amorphous Ge58Fe42 oxide / ML-r2SCAN+rVV10 (remark: a learned potential made the glass) / modulus of elasticity 61 GPa
BaLa2Mg3 (space group P4/mmm) / ML-r2SCAN / formation enthalpy -0.07 eV per atom
IrAl (space group P213), Ag on Al's site, in the growth that favours it most / ML-r2SCAN with HSE06 band edges (remark: further charges may be stable) / midgap formation energy 1.53 eV
ZnGa2GeAs4 (space group I-4) / ML-r2SCAN / compression modulus 71 GPa